Surrogate-model predictions

orthorhombic Pd3Te2(021)/rhombohedral PtCoO2(0001) stack by ML-estimated r2SCAN+rVV10 => work of separation 3.7 J/m²
tetragonal Cu2CdSnS4(001)/orthorhombic Bi2SiO5(100) stack by ML-estimated r2SCAN+rVV10 => work of separation 0.6 J/m²
cubic Fe(100)/orthorhombic InGaN2(100) [wurtzite (11-20)] stack by ML-estimated r2SCAN+rVV10 (remark: this method failed a lab check: work of separation) => work of separation 2.6 J/m²
La(111)/LaInO3(010) (orthorhombic perovskite type) interface by ML-estimated r2SCAN+rVV10 (remark: this method failed a lab check: a work of adhesion's change between two substrates) => work of separation 3.9 J/m²
tetragonal Y2BiO2(103)/tetragonal Nb3Si(100) stack by ML-estimated r2SCAN+rVV10 => work of separation 1.9 J/m²
orthorhombic YSi(001)/cubic FeCo(110) stack by ML-estimated r2SCAN+rVV10 => work of separation 2.8 J/m²
Ga(010)/YTaO4(−111) (M′-fergusonite type) interface by ML-estimated r2SCAN+rVV10 (remark: this method failed a lab check: a work of adhesion's change between two substrates) => work of separation 0.6 J/m²
Pbam Y4C5(100) on Fm-3m Rh(100) by ML-estimated r2SCAN+rVV10 => work of separation 2.9 J/m²
Ni(111) on TiSi-ended Ti5Si3(10−11) (Mn5Si3 structure) by ML-estimated r2SCAN+rVV10 (remark: this method has passed no lab check, and failed one on pairs that react) => work of separation 4 J/m²
orthorhombic Ru5Si3(010)/hexagonal Pr(0001) stack by ML-estimated r2SCAN+rVV10 => work of separation 3.7 J/m²
cubic KHgF3(100)/monoclinic GdNbO4(110) stack by ML-estimated r2SCAN+rVV10 => work of separation 1.6 J/m²
Pbcn W2C(101) on Fm-3m Rb2Te(111) by ML-estimated r2SCAN+rVV10 (remark: this method failed a lab check: work of separation) => work of separation 0.8 J/m²
Cmcm Pd3Te2(110) on Fm-3m Ag(111) by ML-estimated r2SCAN+rVV10 => work of separation 1.8 J/m²
Fm-3m ErSb(100) on I41/amd Mo2N(001) by ML-estimated r2SCAN+rVV10 => work of separation 2.7 J/m²
P63/mmc Ta4AlC3(0001) on P6422 TaSi2(0001) by ML-estimated r2SCAN+rVV10 => work of separation 5 J/m²
Pa-3 SrN2O6(100) on F-43m ZnS(100) by ML-estimated r2SCAN+rVV10 => work of separation 0.3 J/m²